Values estimated by a neural network for possibly hypothetical materials (not first-principles results)

According to ML-r2SCAN+rVV10, CsLi₂TaSe₄ (Ama2) has an isotopically pure average lattice thermal conductivity at room temperature (r2SCAN, BTE) of 0.5 W/mK.
According to ML-r2SCAN meta-GGA, Mg₃In₂SeS₅ (R3) (at 300 K) has a k_L (no isotope scattering) of 6 W/mK.
According to ML-r2SCAN meta-GGA, ScZn₂InF₁₀ (P2₁/c) has an isotopically pure average lattice thermal conductivity at room temperature (r2SCAN, BTE) of 2.4 W/mK.
According to ML-r2SCAN meta-GGA, Zn₃GaCuHg₃Te₈ (P1) (temperature: 300) has an isotopically pure average lattice thermal conductivity at room temperature (r2SCAN, BTE) of 1.3 W/mK.
According to ML-r2SCAN meta-GGA, NiTeO₂ (P1) (at 300 K) has a k_L (no isotope scattering) of 1.8 W/mK.
At the ML-r2SCAN+rVV10 level, FrCs₃Cr₂S₄ (Ibam) (at 300 K) shows a k_L (no isotope scattering) of 0.8 W/mK.
According to ML-r2SCAN+U, K₄CoMo₃O₁₂ (P2₁3) (at 300 K) has a k_L (no isotope scattering) of 0.7 W/mK.
According to ML-r2SCAN meta-GGA, SrHfGe₅O₁₂ (P1) (at 300 K) has a k_L (no isotope scattering) of 2.0 W/mK.
At the ML-r2SCAN meta-GGA level, CuBe4Zn3P5 (P321) shows an isotopically pure average lattice thermal conductivity at room temperature (r2SCAN, BTE) of 3 W/mK.
At the ML-r2SCAN meta-GGA level, AuO₂ (Pca2₁) (temperature: 300) shows an isotopically pure average lattice thermal conductivity at room temperature (r2SCAN, BTE) of 23 W/mK.
At the ML-r2SCAN+rVV10 level, MgSnAsSb (Cc) (temperature: 300) shows an isotopically pure average lattice thermal conductivity at room temperature (r2SCAN, BTE) of 8 W/mK.
At the ML-r2SCAN+rVV10 level, Ru₂Se₃S (P3̄m1) (at 300 K) shows a k_L (no isotope scattering) of 22 W/mK.
At the ML-r2SCAN meta-GGA level, SrBe₄O₅ (P4̄m2) (temperature: 300) shows an isotopically pure average lattice thermal conductivity at room temperature (r2SCAN, BTE) of 16 W/mK.
At the ML-r2SCAN meta-GGA level, B₆Se (R3̄m) (at 300 K) shows a k_L (no isotope scattering) of 135 W/mK.
According to ML-r2SCAN+U, MnNbVO₆ (Cm) (at 300 K) has a k_L (no isotope scattering) of 2.8 W/mK.
At the ML-r2SCAN+rVV10 level, Be₂P₂S₆ (R3̄) (at 300 K) shows a k_L (no isotope scattering) of 9 W/mK.
According to ML-r2SCAN+U, Cs4Na2Ni6O13 (P-1) (at 300 K) has a k_L (no isotope scattering) of 1.6 W/mK.
At the ML-r2SCAN+rVV10 level, BiAl₂GaS₆ (P2₁/m) shows an isotopically pure average lattice thermal conductivity at room temperature (r2SCAN, BTE) of 4 W/mK.
At the ML-r2SCAN meta-GGA level, K₄TiO₄ (P1̄) (at 300 K) shows a k_L (no isotope scattering) of 1.2 W/mK.
According to ML-r2SCAN+U, CaGaTi(VO₄)₃ (R3c) (at 300 K) has a k_L (no isotope scattering) of 1.7 W/mK.
According to ML-r2SCAN meta-GGA, Mg2Si2AsP3 (C2) has an isotopically pure average lattice thermal conductivity at room temperature (r2SCAN, BTE) of 20 W/mK.
According to ML-r2SCAN meta-GGA, K₄Li₆Si₃Sn₂Se₁₅ (C2/c) has an isotopically pure average lattice thermal conductivity at room temperature (r2SCAN, BTE) of 0.4 W/mK.
At the ML-r2SCAN meta-GGA level, CsAuNpTe₃ (Cmcm) (at 300 K) shows a k_L (no isotope scattering) of 1.0 W/mK.
At the ML-r2SCAN+U level, LiMnRuO₆ (P3̄1c) (at 300 K) shows a k_L (no isotope scattering) of 5 W/mK.